Q: What does ML-r2SCAN+rVV10 give for the PdBi$_{2}$/BiOBr monolayer junction?
A: The unrelaxed work of separation is 0.28 J/m².

Q: What does ML-r2SCAN+rVV10 give for monolayer GaS on Sc(0001)?
A: The unrelaxed work of separation is 5.98 J/m².

Task: estimate the ML-r2SCAN+rVV10 result for the Sb(01$\bar{1}$2)/GaSe monolayer junction.
Answer: unrelaxed work of separation 0.29 J/m²

Q: What does ML-r2SCAN+rVV10 give for the WSi$_{2}$(110)/GeS monolayer junction?
A: The unrelaxed work of separation is 1.59 J/m².

Task: estimate the ML-r2SCAN+rVV10 result for the NiSi$_{2}$(111)/HfS$_{2}$ monolayer junction.
Answer: unrelaxed work of separation 0.51 J/m²

Q: What does ML-r2SCAN+rVV10 give for monolayer PtSe2 on RhTe2?
A: The unrelaxed work of separation is 0.38 J/m².

Task: estimate the ML-r2SCAN+rVV10 result for the NbSe$_{2}$/PtS$_{2}$ monolayer junction.
Answer: unrelaxed work of separation 0.31 J/m²

Task: estimate the ML-r2SCAN+rVV10 result for monolayer GaS on ZrTe2.
Answer: unrelaxed work of separation 0.23 J/m²

Task: estimate the ML-r2SCAN+rVV10 result for the Al(111)/ZrS$_{3}$ monolayer junction.
Answer: unrelaxed work of separation 0.42 J/m²

Q: What does ML-r2SCAN+rVV10 give for the Ru(0001)/BiOCl monolayer junction?
A: The unrelaxed work of separation is 0.58 J/m².

Q: What does ML-r2SCAN+rVV10 give for the Rh(100)/MoTe$_{2}$ monolayer junction?
A: The unrelaxed work of separation is 1.78 J/m².

Task: estimate the ML-r2SCAN+rVV10 result for the W(111)/PtTe$_{2}$ monolayer junction.
Answer: unrelaxed work of separation 2.94 J/m²